## ZrCo₂Pt (P4/mmm), (103)-oriented surface
ML-r2SCAN results
surface formation energy: 2.2 J/m²

## ML MoSi₂N₄ on an As(011̄2) electrode
ML-r2SCAN+rVV10 with HSE06 band edges results
remark: this method failed a lab check
Schottky barrier height for electrons: 0.8 eV

## Sc5Nb3Zn2N5 (Cm)
ML-r2SCAN results
E_f: -1.4 eV per atom

## Co3S8 (Pmmn), neutral S vacancy, S-rich
ML-r2SCAN+rVV10 results
formation energy: 0.9 eV

## SrSe(100)/tetragonal HfO₂(100) junction
ML-r2SCAN+rVV10 with HSE06 band edges results
VBM of the film relative to the substrate: 2.4 eV

## CaSc₂O₄ (Pnma), point defect V_Ca×, in the calcium-rich limit
ML-r2SCAN results
formation energy: 8.8 eV

## Nd₂ThS₅ (Pnma), one neodymium and one sulfur atom with their lattice sites swapped, charge: 0
ML-r2SCAN results
defect formation energy E_form of a closely spaced antisite pair: 6.9 eV

## LiVF₆ (R3̄)
ML-r2SCAN results
E_f: -3.1 eV per atom

## ScZrCS (P6₃mc)
ML-r2SCAN results
remark: without LO-TO splitting
top zone-centre optical mode: 570 cm^-1

## MoTa/a-ZrO₂ interface, interfacial oxygen 4.5 nm⁻²
ML-r2SCAN results
remark: a learned potential made the glass; this method failed a lab check
gate electrode EWF: 4.0 eV

## Ca3N (P63/mcm)
ML-HSE06 results
estimated band gap: 0.0 eV

## amorphous Ge90Ti10 oxide
an ML model of a learned potential results
mass density (ρ): 3.2 g cm⁻³